Estimates, from a fitted model

For each compound: ML-estimated bulk modulus [GPa]; ML-estimated thermal conductivity k [W/(m K)]; ML-estimated atomic volume [Å^3]
Co0.92Ni0.08 183 85 11.19
Zr3P2 142 8.5 18.34
NH4As4O6Cl 25.0 1.42 13.14
Ru2Mo3 282 21.2 14.77
CdNa2Ge 30.5 1.36 24.9
Li6Ga5 44.9 38.3 15.20
TlPb 32.8 26.5 29.4
ZnNdGeO5 121 2.98 13.04